{"formula": "Ni5CoS4", "sg": "C2", "case": "neutral Ni vacancy, Ni-rich", "xc": "ML-r²SCAN+rVV10", "energy of formation [eV]": 0.42}
{"formula": "CsCr₄O₁₀", "sg": "No. 63", "case": "neutral missing O atom (V_{O}), O-rich", "xc": "ML-r2SCAN", "energy of formation [eV]": 2.60}
{"formula": "CrVWO₇", "sg": "No. 2", "case": "neutral missing O atom (Va_{O}), O-rich", "xc": "ML-r²SCAN+U", "energy of formation [eV]": 3.99}
{"formula": "Ba₃ZnP₂O₉", "sg": "No. 164", "case": "neutral missing P atom (V_{P}), P-rich", "xc": "ML-r2SCAN", "energy of formation [eV]": 10.61}
{"formula": "ErRhC2", "sg": "Amm2", "case": "neutral C vacancy, C-rich", "xc": "ML-r2SCAN", "energy of formation [eV]": 1.28}
{"formula": "Sr₅Mg₂Sc₄O₁₃", "sg": "No. 162", "case": "neutral missing Sc atom (V_{Sc}), Sc-rich", "xc": "ML-r2SCAN", "energy of formation [eV]": 12.63}
{"formula": "ZrAg₂", "sg": "No. 139", "case": "neutral missing Ag atom (V_{Ag}), Ag-rich", "xc": "ML-r2SCAN", "energy of formation [eV]": 1.20}
{"formula": "Rh₂Se", "sg": "No. 57", "case": "neutral missing Rh atom (V_{Rh}), Rh-rich", "xc": "ML-r2SCAN", "energy of formation [eV]": 0.19}
{"formula": "Cu₈Zn₇Ta₁₂O₄₈", "sg": "No. 1", "case": "neutral missing O atom (V_{O}), O-rich", "xc": "ML-r2SCAN", "energy of formation [eV]": 0.56}
{"formula": "Ra₁₉Pb₉N₉", "sg": "No. 12", "case": "neutral missing N atom (V_{N}), N-rich", "xc": "ML-r2SCAN", "energy of formation [eV]": 0.37}
{"formula": "La₃CrWO₆S₃", "sg": "No. 176", "case": "neutral missing Cr atom (V_{Cr}), Cr-rich", "xc": "ML-r2SCAN", "energy of formation [eV]": 4.98}
{"formula": "CaGa₂Pt", "sg": "No. 63", "case": "neutral missing Ga atom (V_{Ga}), Ga-rich", "xc": "ML-r2SCAN", "energy of formation [eV]": 1.56}
{"formula": "Ca₂AuMo", "sg": "No. 63", "case": "neutral missing Ca atom (V_{Ca}), Ca-rich", "xc": "ML-r2SCAN", "energy of formation [eV]": 1.96}
{"formula": "aluminium chloride", "sg": "No. 12", "case": "neutral missing Cl atom (V_{Cl}), Cl-rich", "xc": "ML-r²SCAN+rVV10", "energy of formation [eV]": 4.31}
{"formula": "Na₅WSbSe₂S₆", "sg": "No. 1", "case": "neutral missing W atom (V_{W}), W-rich", "xc": "ML-r2SCAN", "energy of formation [eV]": 3.85}
{"formula": "Sc6MoO12", "sg": "R-3", "case": "neutral O vacancy, O-rich", "xc": "ML-r2SCAN", "energy of formation [eV]": 4.58}
{"formula": "W₂SeS₃", "sg": "No. 156", "case": "neutral missing Se atom (V_{Se}), Se-rich", "xc": "ML-r²SCAN+rVV10", "energy of formation [eV]": 2.89}
{"formula": "Sc3MnO6", "sg": "R-3", "case": "neutral O vacancy, O-rich", "xc": "ML-r2SCAN", "energy of formation [eV]": 4.76}
{"formula": "Fe₁₅GaGe₄", "sg": "No. 166", "case": "neutral missing Ge atom (V_{Ge}), Ge-rich", "xc": "ML-r2SCAN", "energy of formation [eV]": 1.95}
{"formula": "Nb5Si", "sg": "Cmmm", "case": "neutral Si vacancy, Si-rich", "xc": "ML-r2SCAN", "energy of formation [eV]": 3.50}
{"formula": "ScCoMn", "sg": "No. 91", "case": "neutral missing Co atom (V_{Co}), Co-rich", "xc": "ML-r2SCAN", "energy of formation [eV]": 1.72}
{"formula": "DyPtAu", "sg": "No. 189", "case": "neutral missing Au atom (V_{Au}), Au-rich", "xc": "ML-r2SCAN", "energy of formation [eV]": 1.12}
{"formula": "beta-aluminium fluoride", "case": "neutral missing Al atom (V_{Al}), Al-rich", "xc": "ML-r2SCAN", "energy of formation [eV]": 16.49}
{"formula": "NiGe₂O₆", "sg": "No. 136", "case": "neutral missing O atom (V_{O}), O-rich", "xc": "ML-r2SCAN", "energy of formation [eV]": 1.83}